Estimates, from a fitted model

For each compound: ML-estimated direct bandgap [electron volts]; ML-estimated highest phonon frequency [cm⁻¹]; ML-estimated formation enthalpy [eV/atom]; ML-estimated volume per atom [Å³]
Na₃P₀.₈₅As₀.₁₅Se₃S, 2.48 500 -0.91 24.3
Hf4CdI3N5, 2.66 730 -1.42 19.72